# Neural-network predictions for known or invented materials (not first-principles results)

Calculations on Ge15 Mn1 O48 Sr16 in Pc, no. 7 with ML-r2SCAN meta-GGA yield a predicted band gap of 1.70 eV. With ML-r2SCAN meta-GGA, we obtain for Au3Cu on Ge(110) an interface energy of 0.59 J/m². Calculations on amorphous Lu26Te74 with ML-r2SCAN+rVV10 (remark: a learned potential made the glass) yield a density of 6.65 g/cm³. Calculations on the MnNbOF₅·4H₂O(011) surface in P2₁, no. 4 with ML-r2SCAN meta-GGA yield a surface energy of 0.26 J/m2. With ML-HSE06 hybrid DFT, we obtain for Ge₂₉.₉Sr₁.₇Y₁.₇Al₁O₆₅.₆ glass (remark: a learned potential made the glass) a predicted gap with tail states of 4.65 eV. Calculations on monoclinic As₂Te₃ (100) on top of cubic RuSi (110) with ML-r2SCAN+rVV10 with HSE06 band edges yield a valence offset (film less substrate) of -0.21 eV. With ML-r2SCAN+rVV10, we obtain for Pt2 S6 Se9 Sn6 V1 in P3̄m1, no. 164 a predicted band gap of 0.00 eV. Calculations on the Ca6 Co3 Fe1 O12 Sr2(021) surface in Cc, no. 9 with ML-RPBE yield an adsorption energy of H by RPBE of -0.52 eV. Calculations on La4 S4 Sb1 Th1 in I4/m, no. 87 with ML-r2SCAN+rVV10 yield a predicted band gap of 0.00 eV. Calculations on the Hf1 Mg1 Pt1(112̄0) surface in P6̄2c, no. 190 with ML-r2SCAN meta-GGA yield a surface energy of 1.54 J/m2. Calculations on Hf2Ga on AlSb(001) with ML-r2SCAN meta-GGA yield an interface energy of 0.61 J/m². Calculations on the F6 K1 Mg1 Mo1(121) surface in Imma, no. 74 (from the bulk band edges) with ML-HSE06 hybrid DFT yield an ionization potential of 6.25 eV. Calculations on 1L-WSi₂N₄ supported on Pt (110) with ML-r2SCAN+rVV10 with HSE06 band edges (remark: this method failed a lab check) yield an electron barrier of 1.07 eV. Calculations on V8Ag in I4/mmm with ML-r2SCAN meta-GGA yield a bulk modulus of 152 GPa. Calculations on the Ge3 Sr5(112) surface in P4/ncc, no. 130 with ML-DFT (PBEsol) yield a work function of 2.21 eV. Calculations on the (103) surface of Sc2ZrZn8 in Immm with ML-r2SCAN meta-GGA yield a work function of 3.97 eV.